formula, space group, method, αe [Å³ per formula unit]
monoclinic CaInF5, C2/c, ML-r²SCAN+U and HSE06, 6.70
cubic PtSO4, Im-3m, ML-r²SCAN, 9.3
K2AgPu3O12, C2/m, ML-r²SCAN and HSE06, 33.2
rhombohedral Bi6SnTe10, R-3m, ML-r²SCAN and r²SCAN+rVV10, 85
triclinic SrCu(SeO3)2, P1, ML-r²SCAN and HSE06, 15.1
triclinic Li5MnInTe4, P-1, ML-HSE06, 42.0
tetragonal Sr3ScCrO6, P4_2/nnm, ML-HSE06, 17.3
tetragonal Rb2SbOF5, I4mm, ML-r²SCAN, 10.5
monoclinic Dy3Lu13O24, C2, ML-HSE06, 63.4
monoclinic CaLa7Bi7TeO32, P2, ML-HSE06, 53.3
ZrSi2N4, I-4, ML-HSE06, 11.1
Ca5SnTe6, C2/m, ML-HSE06, 63.9